Approximate values from a learned model for known or invented materials (not simulated directly)

* Ba4Al3Zn (Pmm2): ML-DFT (r2SCAN) bulk modulus 21.4 GPa
* Zn4As2BrCl (Pnma): ML-DFT (r2SCAN) CBM effective mass 0.186 m_e
* In0.75Ga0.25As/Al0.9375Ga0.0625P on AlP(110): ML-HSE06+SOC (remark: this method failed a lab check) valence band discontinuity ΔE_v (positive if higher in the first layer) 1.56 eV
* monolayer GeSe on Sb(0001): ML-r2SCAN+rVV10 work per unit area to rigidly separate the interface 0.36 J/m^2